Formula & Symmetry & Theory & Average electron effective mass [m_e] \\
\hline
tetragonal BaCaMg2P2F2 & P4/nmm & ML-r²SCAN & 0.43 \\